{"formula": "tetragonal SnO2(100) covered by monoclinic As2Se3(010)", "xc": "ML-r²SCAN+rVV10", "remark": "this method failed a lab check", "work of separation W_sep [J/m2]": 0.34}